ML-r²SCAN+rVV10 with HSE06 band edges predicts that a ScAlN2 (100) (Pmc2_1) [wurtzite (11-20)]/NdBO3 (011) (Pnma) heterostructure (remark: 4f levels left out) has a valence band offset E_v(ScAlN2) − E_v(NdBO3) of 2.54 eV.